Surrogate-model predictions

With ML-predicted HSE06, we obtain for As migration by the vacancy mechanism in ZnO (P63mc) (wurtzite, on O's site, paired with a vacancy of O, charge +1) a migration barrier of 1.92 eV.
Calculations on As on O's site next to K on Hf's site in monoclinic HfO2 (P21/c) with ML-estimated HSE06 (remark: shallow levels aren't counted) yield a transition level above valence band (+4/+2) of 1.54 eV.
Calculations on B on Si's site next to interstitial O in alpha-quartz SiO2 (P3221) with estimated HSE06 yield a binding energy (positive if they attract) (Fermi level at the valence band's top) of 1.84 eV.
Calculations on interstitial C ($\mathrm{C_{i}}$) diffusion in rock-salt MgO (Fm$\bar{3}$m, No. 225) (charge state -2) with estimated r²SCAN yield a migration barrier of 2.23 eV.
Calculations on the Cu–vacancy pair moving on the Si sublattice in 3C-SiC (F$\bar{4}$3m, No. 216) (charge state +1) with ML-estimated r²SCAN yield a migration barrier of 3.79 eV.
Calculations on the Al–Se complex ($\mathrm{Al_{Hf}}$–$\mathrm{Se_{O}}$) in hafnon (HfSiO$_4$) with surrogate HSE06 (remark: shallow levels aren't counted) yield a transition level above valence band (+2/+1) of 1.17 eV.
With ML-estimated r²SCAN, we obtain for the Ni–vacancy pair moving on the In sublattice in bixbyite In$_2$O$_3$ (Ia$\bar{3}$, No. 206) (charge state -4) a migration barrier of 1.93 eV.
Calculations on the Mg–Si complex ($\mathrm{Mg_{Cu}}$–$\mathrm{Si_{Cu}}$) in cubic Cu$_2$O (Pn$\bar{3}$m, No. 224) with ML-HSE06 yield a binding energy (positive if they attract) (Fermi level at the valence band's top) of -0.23 eV.